| formula | theory | remark | Schottky barrier to the conduction band [eV] |
|---|---|---|---|
| PdS2 monolayer supported on Pt3Sn (111) | ML-r²SCAN+rVV10 with HSE06 band edges | this method failed a lab check | 0.66 |